Machine-learning estimates, not calculations

estimated r²SCAN+rVV10 gives a film of bcc Cr(100) on tetragonal TiGa₃(101) a separation work of 2.9 J m-2. estimated r²SCAN+rVV10 gives a film of FeB-type TiB(001) on orthorhombic Nb₂C(100) a separation work of 4.6 J m-2.